# Output of a DFT surrogate for real and hypothetical materials

With ML-r2SCAN meta-GGA, we obtain for ScTiVBi3 (space group P3m1) a shear modulus of elasticity of 39.4 GPa.

Calculations on non-crystalline Sn₀.₇₁Zn₀.₂P₀.₀₅Ga₀.₀₄O₁.₈₀₅ with ML-r²SCAN+rVV10 (remark: a learned potential made the glass) yield a per-atom formation energy of -1.77 eV atom⁻¹.

With ML-r²SCAN+U, we obtain for a (221̄)-oriented ZnNiGe₂O₆ surface (space group C2/c, No. 15) a surface energy σ of 1.06 J m-2.

Calculations on non-crystalline TaSiAlOxNy (Ta:Si:Al = 48:34:18, O:N = 93:7) with an ML model of a learned potential yield a mass density of 4.79 g/cc.

Calculations on NaBaAgSnSe₄ (space group I4̄, No. 82) with ML-r²SCAN+rVV10 yield a m_h* of 0.59 m_0.

Calculations on Ga₄SnSb₂S (space group I4̄2m, No. 121) with ML-r2SCAN meta-GGA yield an ε_∞ (r2SCAN) of 15.3.

Calculations on a largely disordered Al₃Ni electrode on a-HfSiO₄, interfacial oxygen 2 nm⁻² with ML-r2SCAN meta-GGA (remark: a learned potential made the glass; this method failed a lab check) yield an effective gate work function φ_m,eff of 3.90 eV.

Calculations on NaTa₀.₇₅Sb₀.₂₅O₃/PbTiO₃, pseudomorphic on LaScO₃(001) with an ML model of a dielectric-dependent hybrid + SOC (remark: this method failed a lab check) yield an electron barrier from the first layer into the second layer of -0.50 eV.

Calculations on Sb vacancy in KRbNaSb (space group Fm-3m) with ML-r²SCAN+rVV10 with HSE06 band edges (remark: further charges may be stable) yield a (+/0) charge transition level above the VBM of 1.54 eV.

Calculations on Cr2GeSeO8 (space group Cmmm) with ML-r²SCAN+U yield a m_h* of 4.2 m_0.

With ML-HSE06 hybrid DFT, we obtain for non-crystalline SrSiYOxNy (Sr:Si:Y = 60:34:6, O:N = 80:20) (remark: a learned potential made the glass) a predicted E_gap (incl. tail states) of 3.48 eV.

Calculations on non-crystalline Bi₀.₅₃Ge₀.₃₇Hf₀.₁O₁.₇₃₅ with ML-r²SCAN+rVV10 (remark: a learned potential made the glass) yield an elastic modulus of 57 GPa.

With ML-DFT (PBEsol), we obtain for a (081)-oriented ordered In₂Ga₂Si₀.₅Ge₀.₅ surface (space group Cmmm, No. 65) an electron work function of 4.15 eV.

With ML-r2SCAN meta-GGA, we obtain for Cr₂AgIn (space group P4/mmm, No. 123) a ħω_p of 3.50 eV.

With ML-r2SCAN meta-GGA, we obtain for Nb₄CN₃ (space group P6̄m2, No. 187) a compression modulus of 330 GPa.

Calculations on La₁₂In₂Ga₆Si₁₂Ir (space group Pmmm, No. 47) with ML-r2SCAN meta-GGA yield a ħω_p of 2.21 eV.

Calculations on the CdS (101̄0)/Ta₃Au interface with ML-r²SCAN with HSE06 band edges (remark: this method failed a lab check) yield an n-SBH of 0.13 eV.

Calculations on a (101)-oriented ordered Li₃Sb₀.₅As₀.₅ surface (space group I4₁/amd, No. 141) with ML-r2SCAN meta-GGA yield a surface energy σ of 0.52 J m-2.

Calculations on a (041)-oriented Pd₅Cu₂Si surface (space group Pbam, No. 55) with ML-r2SCAN meta-GGA yield an electron work function of 4.90 eV.

With ML-r²SCAN+rVV10, we obtain for ordered Sr₀.₅Ca₀.₅S (space group R3̄m, No. 166) a formation enthalpy of -2.49 eV atom⁻¹.

With ML-r²SCAN+rVV10, we obtain for Rb₂GeBr₂F₄ (space group I4/mmm, No. 139) a predicted VBM–CBM gap of 4.19 eV.

With ML-HSE06 + SOC, we obtain for GaAsSb (6.25% Sb)/AlGaP (68.75% Al), pseudomorphic on Si₀.₂₅Ge₀.₇₅(001) (remark: this method failed a lab check) a hole barrier from the first layer into the second layer of 0.88 eV.

With ML-r²SCAN0, we obtain for Sr₄Li₆Co₂Bi₃Sb₃O₁₈ (space group Cm, No. 8) an electronic part of the relative permittivity (ε_el) of 4.08.

Calculations on TaPdSi (space group Pnma, No. 62) with ML-r²SCAN+rVV10 yield a shear modulus of elasticity of 91 GPa.